# Estimates from a network trained on simulations

We ran ML-r²SCAN on a-ZrO₂ with a crystalline MoTiC₂ overlayer (remark: a learned potential made the glass) and found that its unrelaxed work of separation is 1.48 J/m².

We ran ML-r²SCAN on a-Al₂O₃ with a largely disordered IrSc overlayer, with 4.5 O/nm² at the interface (remark: a learned potential made the glass) and found that its unrelaxed work of separation is 3.78 J/m².

We ran ML-r²SCAN on a-Al₂O₃ with an IrV overlayer, with 2 O/nm² at the interface (remark: a learned potential made the glass) and found that its unrelaxed work of separation is 2.56 J/m².

When a-HfSiO₄ with a CoIr overlayer is calculated with ML-r²SCAN (remark: a learned potential made the glass), the unrelaxed work of separation is 1.09 J/m².

We ran ML-r²SCAN on a-ZrO₂ with a largely disordered Ti₃Ca overlayer (remark: a learned potential made the glass) and found that its unrelaxed work of separation is 4.77 J/m².

We ran ML-r²SCAN on a-ZrO₂ with a crystalline Mo₃TaC₄ overlayer, with 4.5 O/nm² at the interface (remark: a learned potential made the glass) and found that its unrelaxed work of separation is 3.25 J/m².

We ran ML-r²SCAN on a-Al₂O₃ with a largely disordered AlCd overlayer (remark: a learned potential made the glass) and found that its unrelaxed work of separation is 1.48 J/m².

We ran ML-r²SCAN on a-HfSiO₄ with a largely disordered Zr₃Rh overlayer (remark: a learned potential made the glass) and found that its unrelaxed work of separation is 3.09 J/m².